Machine-learning estimates, not calculations

compound & functional & remark & work of separation per unit area [J/m^2] \\
\hline
tetragonal CoSn2 (110)/trigonal BaMg2As2 (10-11) interface & ML-predicted r2SCAN+rVV10 & this method failed a lab check: work of separation & 0.9 \\
hexagonal Lu (10-10)/orthorhombic Si2N2O (100) interface & ML-predicted r2SCAN+rVV10 & this method failed a lab check: work of separation & 4.2 \\
Fd-3m PrPt2(111) on Fm-3m Ac(111) & ML-predicted r2SCAN+rVV10 & - & 2.5 \\
hexagonal WC (10-11)/monoclinic Co2Al9 (101) interface & ML-predicted r2SCAN+rVV10 & - & 3.7 \\
cubic YPd3 (111)/TaN (10-10) (P-6m2) interface & ML-predicted r2SCAN+rVV10 & - & 2.2 \\
cubic YZn (100)/orthorhombic CaTi2O4 (001) interface & ML-predicted r2SCAN+rVV10 & - & 2 \\
cubic Cu3TaS4 (110)/cubic Li2S (110) interface & ML-predicted r2SCAN+rVV10 & - & 0.8 \\
orthorhombic ZrSi2 (010)/rhombohedral Sb2Te3 (0001) interface & ML-predicted r2SCAN+rVV10 & this method failed a lab check: work of separation & 1.8 \\
cubic Pt (110)/rhombohedral B13C2 (0001) interface & ML-predicted r2SCAN+rVV10 & - & 4.5 \\
tetragonal Mo5Si3 (101)/hexagonal Zr (10-10) interface & ML-predicted r2SCAN+rVV10 & - & 4.4 \\
P3121 AlPO4(0001) on P63/mmc LiNbO2(0001) & ML-predicted r2SCAN+rVV10 & - & 2.1 \\
hexagonal Zr (0001)/orthorhombic Sr2Sn (100) interface & ML-predicted r2SCAN+rVV10 & this method failed a lab check: work of separation & 1.4 \\